## SnLaPd2Zn2 [Imm2]
ML-DFT (r2SCAN) results
estimated E_gap: 0.0 eV

## zinc monoarsenide [Pbca]
ML-r2SCAN+rVV10 results
hole effective mass: 0.32 mₑ

## kesterite CZTS, (100) surface plane
ML-DFT (r2SCAN) results
surface energy σ: 0.7 J/m^2

## Th₄Sb₃Te [Cmmm]
ML-DFT (PBEsol) results
heat of formation: -1.0 eV/atom

## tetragonal Zr₃GeO₈(001) contacted by orthorhombic V₆Si₅(010)
ML-r2SCAN+rVV10 with HSE06 band edges results
remark: this method failed a lab check
E_c − E_F at the interface: 1.5 eV

## ZrTeWS₂O₆ [P-1]
ML-hybrid DFT (HSE06) results
optical dielectric constant: 5.0

## TiZn₃ [Pm-3m], Zn vacancy hopping, path: the easiest
ML-r2SCAN on a learned potential's paths results
barrier height for migration: 0.5 eV

## Sc₂SbN [P4/nmm], neutral missing N atom (VN), N-rich
ML-DFT (r2SCAN) results
E_form: 4.0 eV

## amorphous Te₃₀As₁₉Ga₁₅S₃₆
an ML model of a learned potential results
specific mass: 4.3 g cm⁻³

## SrMg₂Pb₃ [P6/mmm], (10-10) surface plane
ML-RPBE results
E_ad of N using RPBE: 0.6 eV

## Suzuki-type Na₆CdCl₈, Th at the Cl position (ThCl)
ML-DD-RSH-CAM results
remark: further charges may be stable
ε(+/0) − E_v: 5.5 eV

## RbCuU2V2O12 [P21/c]
ML-hybrid DFT (HSE06) results
optical dielectric constant: 3.6